Calculated results with some random noise added

Compound; Space group; Case; Functional; Remark; Result
WS2; P63/mmc; vacancy-mediated chlorine diffusion, bulk 2H, on S's site, paired with a vacancy of S, charge +1; approximate HSE06; At the highest saddle the closed shell isn't the lowest electronic state; activation energy for migration (at least along [1 0 0]) 3.08 eV
bixbyite In2O3; -; Ta_int carrying total charge +5; approximate r2SCAN; In r2SCAN a form with the displaced host atom further from the guest, or the host further rearranged, lies up to 1.2 eV below the lowest compact form; activation energy for migration (in all three dimensions) 2.1 eV
InP; -; Zr(In) diffusing via V(In) in charge state -2, zinc-blende; approximate r2SCAN; -; migration energy (in all three dimensions) 1.25 eV
BeO; P63mc; migration of interstitial As, wurtzite, charge -1; approximate r2SCAN; -; activation energy for migration (in all three dimensions) 1.1 eV
Si; -; Cr(i)^+1, diamond-cubic, unpaired electrons: 5; approximate r2SCAN; -; migration barrier (in all three dimensions) 0.89 eV
Si3N4; P63/m; B atom at an interstitial site in the +1 charge state, β-phase; approximate r2SCAN; -; energy barrier for diffusion (excluding formation) (along [0 0 1]) 1.06 eV
germanium; -; Ti atom at an interstitial site with charge +2, unpaired electrons: 2; approximate r2SCAN; -; migration barrier (in all three dimensions) 0.77 eV
Y3Al5O12; Ia-3d; Ti interstitial [+2], garnet, unpaired electrons: 2; approximate HSE06; -; migration barrier (in all three dimensions) 0.28 eV
GaP; F-43m; Pt migration by the interstitial mechanism, zinc-blende, charge 0; approximate r2SCAN; -; rate-limiting migration barrier (in all three dimensions) 0.79 eV
In0.5Ga0.5As, with In and Ga in alternate (001) planes (the real alloy is mostly random); -; substitutional S on the As sublattice diffusing with a As vacancy [+2]; approximate r2SCAN; "The search reached its limit of time before it had tried every likely hop, so a lower path is likelier than usual; The guest and the vacancy have formal charges of one sign, so they may repel, and be kept together only by the definition"; migration barrier (along [0 1 0]) 2.42 eV
tetragonal SrTiO3; -; +3 state of the B interstitial; approximate r2SCAN; -; hopping barrier for long-range diffusion (in all three dimensions) 1.92 eV
HfSiO4; -; C_O-V_O pair in charge state -2, zircon-type; approximate HSE06; At the highest saddle the closed shell isn't the lowest electronic state; rate-limiting migration barrier (along [0 1 0]) 3.9 eV
ZrSiO4; -; P atom at an interstitial site [+5], zircon-type; approximate r2SCAN; "r2SCAN's barrier changed by -0.30 eV from the smaller supercell to the larger, so it may not be converged in the cell's size; In r2SCAN a form with the displaced host atom further from the guest, or the host further rearranged, lies up to 0.6 eV below the lowest compact form"; migration enthalpy (along [0 0 1]) 1.41 eV
rhombohedral YOF; -; Be on interstitial sites in charge state +2; approximate r2SCAN; -; migration barrier (within the (0 0 1) plane) 1.06 eV
ZnS; -; diffusing Cu interstitials in charge state +1, zinc-blende; approximate r2SCAN; -; migration energy (in all three dimensions) 0.19 eV